Estimated by a model fitted to DFT

crystal & symmetry & system & theory & result \\
\hline
4H-SiC & P63mc & C occupying one Si site and the Sb-on-Si substitution on neighbouring sites & ML-predicted HSE06 & binding energy of the +1 complex 0.17 eV \\
monoclinic HfO2 & - & single In atom replacing Hf and an interstitial Ni atom on neighbouring sites & estimated HSE06 & binding energy (positive if they attract) (In_Hf(-1) + Ni_i(+2) → In_Hf–Ni_i(+1)) 0.82 eV \\